Mg5In2Zn (space group C2/m) was studied in ML-r²SCAN, where its intraband plasma frequency equals 6.9 eV.
Within ML-HSE06, Br on O's site in BaLa2ZnO5 (space group I4/mcm) (remark: further charges may be stable) is found to have a (+/0) defect level above the top of the valence band of 4.5 eV.
Within ML-r²SCAN, Y2OsNi6 (space group Pbam) is found to have a B0 of 158 GPa.
Within ML-HSE06, Ta4Ti2Ge3 (space group P4bm, no. 100) is found to have an estimated band gap Eg of 0.0 eV.
Within ML-HSE06, Li substituting for Zn (LiZn) in zinc telluride (space group P4/nmm, no. 129) (remark: further charges may be stable) is found to have a (0/-) defect level above the top of the valence band of 0.0 eV.
The (013) surface of NaPd2B2 (space group Fddd) was studied in ML-r²SCAN, where its E_vac − EF equals 4.1 eV.
Within ML-r²SCAN, Hf2Ca (space group P63/mmc) is found to have a shear modulus of elasticity of 37 GPa.
Within ML-r²SCAN with HSE06 band edges, As substituting for S (AsS) in diindium trisulfide (space group R-3c, no. 167) (in the growth that favours it most) (remark: further charges may be stable) is found to have a defect formation energy with EF halfway between the VBM and CBM of 1.0 eV.